According to ML-r2SCAN shifted to the HSE06 gap+SOC, LuBi2O4At in P4/mmm has a birefringence at long wavelengths of 0.156. At the ML-r2SCAN+rVV10 shifted to the HSE06 gap level, Rb₂Hg₃Br₈ in C2/m shows a birefringence at long wavelengths of 0.121.